Estimates, from a fitted model

# ML-estimated energy gap [eV]; ML-estimated thermal conductivity [W/(cm K)]
EuCu2GeTe4 (Ama2), 1.08 0.0137
Sr0.95Ba0.05H2, 3.80 0.0340
K₃Si₇Ga₃S₂₀, 3.72 0.0134
Eu₂NiPtO₆, 1.69 0.0454
Ti₀.₈₅₅₉Sn₀.₁₅₁S₂, 0.65 0.0266
K9Ge2Sb3Se16, 1.74 0.0053
phosphorus(V) sulfide, 3.08 0.0358
ZnSi₀.₀₅Sn₀.₉₅As₂, 0.74 0.0435
ordered BaTe₀.₅S₂.₅, 2.18 0.0107
Ca₄LuO₁₀B₁.₈Fe₁.₂, 2.56 0.0283
K₅Li₄Si₅HO₁₅, 6.98 0.0172
K₁₀Zn₄Si₀.₃Ge₃.₇S₁₇, 3.26 0.0108
Cs₃La₂Y₃Te₇O₂₀, 3.58 0.0115
Sr₁.₇Cd₀.₃MoS₄, 1.35 0.0118
Tl2SrW2O8, 3.76 0.0112
Ca2Ni0.96Cu0.04WO6, 2.80 0.0280
Lu₂Ga₄O₉, 4.81 0.076
MnCdGa2C2O9, 3.93 0.0208
magnesium dioxide, 6.15 0.145
Gd₁.₇Ce₀.₃O₃, 4.08 0.0291
Nb₂AsBiSe₅, 0.52 0.0099
Pr(SbS₂)₃, 1.31 0.0082
RbCsS, 3.28 0.0075
Li0.97Zn0.05Ge1.95Ga0.03N3, 3.81 0.183
AgSr₀.₀₂Ca₀.₉₈N, 1.17 0.0282
Sn₀.₉₅In₀.₀₅O₂, 3.90 0.53
AgBa4IS10Si3, 3.29 0.0059
AgSb(PS₃)₂, 1.99 0.0100
Zn₀.₁₁Mn₂.₈₉O₄, 2.20 0.0438
SnCuSF₀.₈₅Cl₀.₁₅, 1.88 0.0079
TeS, 1.38 0.0191
Ba₂AsO₄, 4.65 0.0191